Properties predicted by machine learning for possibly hypothetical materials (not calculations).

We ran ML-r²SCAN+rVV10 on Cu₃Fr₃As₂ in I4₁md (at 300 K) and found that its monoisotopic lattice thermal conductivity is 0.47 W/(m·K). When Mg₄HgS₅ in I-4 is calculated with ML-HSE06 with spin-orbit coupling where it matters, averaged at 300 K, over all directions, the average effective mass of holes with the HSE06 hybrid functional is 1.75 m0. When the K (100) (Im-3m)/SrY₂O₄ (001) (Pnma) contact is calculated with ML-r²SCAN+rVV10 with HSE06 band edges (remark: this method failed a lab check), the n-type barrier height is 0.79 eV. When V₂₆F₂₀N₂O₄S₄ in P-1 is calculated with ML-r²SCAN+rVV10, the conduction-band effective mass is 5.4 m0. When the (151) Ga₃AlTi₂ surface in Cmmm is calculated with ML-DFT-r2SCAN, the work function Φ is 4.23 eV. We ran ML-DFT-HSE06 on MnSrO₂ in Pna2₁ and found that its predicted E_gap is 2.74 eV. When the (010) HfBr₄ surface in P2/c (from the bulk band edges) is calculated with ML-DFT-HSE06, the ionisation energy is 7.84 eV. We ran ML-DFT-r2SCAN on ScRh2S in Fm-3m and found that its bulk resistivity at room temperature is 96 μΩ-cm. We ran ML-DFT-r2SCAN on VMgHf₅Ge₄B in I4/mmm and found that its bulk resistivity at room temperature is 64 μΩ-cm. We ran ML-DFT-HSE06 on the (0001) surface of Pb4Eu3BiO14 in R-3m (from the bulk band edges) and found that its ionisation energy is 6.68 eV. When Zn₂HgTe₂S in Cmc2₁ is calculated with ML-r²SCAN+rVV10, the compression modulus is 56 GPa. We ran ML-DFT-r2SCAN on the (010) MgLuKS₃ surface in Cmcm and found that its ionisation energy is 3.86 eV.